Approximate values from a learned model:

[ML-r2SCAN+rVV10 with HSE06 band edges] ScAlN2(110) [wurtzite (10-10)]/K3OI(110) heterostructure: band offset VBM(film) − VBM(substrate) = -1.1 eV
[ML-r2SCAN with HSE06 band edges] Zn3Ga3H20C19N13 (Pnma, #62), C-on-N antisite, in the growth limit that most favours this defect (remark: further charges may be stable): defect formation enthalpy with the Fermi energy at midgap = 1.5 eV
[ML-r2SCAN meta-GGA] AgZrF6 (P-1, #2): effective mass (holes) = 12 m₀
[an ML model of a dielectric-dependent hybrid with spin–orbit coupling] β-Ga2O3/β-(Al0.625Ga0.375)2O3, pseudomorphic on β-Al0.75Ga1.25O3(001) (remark: this method failed a lab check): band offset CBM(second layer) − CBM(first layer) = 1.2 eV
[ML-r2SCAN meta-GGA] Ti7NiC5 (Cmcm, #63), (111) facet: work function Φ = 3.9 eV
[ML-r2SCAN meta-GGA] Pd2Y (Pnma, #62), (100) facet: work function Φ = 3.5 eV
[ML-HSE06 hybrid DFT] C12H30O24Sm2 (P-1, #2) (remark: 4f levels left out): estimated VBM–CBM gap = 5.5 eV
[ML-r2SCAN meta-GGA] ZrNiGe (P-62m, #189), (11-20) facet: F adsorption energy (r2SCAN) = -2.6 eV
[an ML model of a learned potential] glassy aluminum silicon titanium oxide (Si/(Al+Si+Ti) = 0.17, Ti/(Al+Si+Ti) = 0.11): mass density ρm = 2.9 g/cc
[ML-r2SCAN meta-GGA] TlGe4S8 (R-3m, #166), neutral missing Ge atom, germanium-rich environment: formation enthalpy = 1.2 eV
[ML-DD-RSH-CAM with spin-orbit coupling] Mn4AlSb2AsS10 (C2/m, #12): estimated VBM–CBM gap = 1.7 eV
[ML-HSE06 hybrid DFT] CdInSbSe (R3m, #160): estimated VBM–CBM gap = 0.5 eV
[ML-r2SCAN meta-GGA] amorphous Ge76Ti21Mg3 oxynitride with 35% N (remark: a learned potential made the glass): formation energy E_f = -1.7 eV/atom
[ML-r2SCAN+rVV10] glassy niobium titanium tantalum oxide (Ti/(Nb+Ti+Ta) = 0.17, Ta/(Nb+Ti+Ta) = 0.13) (remark: a learned potential made the glass): ΔEf = -2.9 eV/atom
[ML-HSE06 hybrid DFT] CuNiGeS3 (P212121, #19), Ge self-interstitial (remark: further charges may be stable): E(+/0) - E_VBM = 0.9 eV
[ML-HSE06 hybrid DFT] Sn3SiO5 (Cc, #9): ε∞ = 4.9
[ML-r2SCAN meta-GGA] ScZr2La9 (C2, #5): rigidity modulus = 18 GPa
[ML-RPBE] ErPt3Mg2 (P63/mmc, #194), (0001) facet: Ead of O using RPBE = -0.6 eV
[ML-r2SCAN meta-GGA] Mg5ZnInAg3 (P4/mmm, #123): rigidity modulus = 24 GPa
[ML-r2SCAN meta-GGA] Sc3HfOs8 (P3m1, #156), (11-21) facet: surface energy per unit area = 2.7 J/m²
[ML-r2SCAN+rVV10] Fm-3m Li2Se(110) on Fm-3m PbSe(111) (remark: this method failed a lab check): work of separation W_sep = 0.4 J/m²
[an ML model of the study of a defect (r2SCAN+rVV10, against HSE06's band edges)] Ga4SnSb2Te (I-42m, #121), interstitial Na (remark: further charges may be stable): ΔEf of the defect at midgap under optimal growth conditions for its formation = 1.1 eV
[ML-r2SCAN meta-GGA] Ni (nickel) (Im-3m, #229), single aluminum impurity atom: ΔH_sol (elemental solute reference) = -1.6 eV
[ML-r2SCAN meta-GGA] Pr3In2Sn3 (Cmcm, #63), (100) facet: work function Φ = 3.8 eV